# Estimates from a network trained on simulations for real and hypothetical materials

When MgGa2TiO6 in P-1, triclinic is calculated with ML-r2SCAN+rVV10, the effective mass (holes) is 3.6 m_0.

When C13H11N3O2Os in P2, monoclinic is calculated with ML-r2SCAN+rVV10, the effective mass (holes) is 11.4 m_0.

When Ni7O8 in Cmmm, orthorhombic is calculated with ML-r2SCAN+U, the effective mass (holes) is 1.93 m_0.

We ran ML-r2SCAN+U on AgNi3(HPO4)2(PO4) in P-4m2, tetragonal and found that its effective mass (holes) is 8.9 m_0.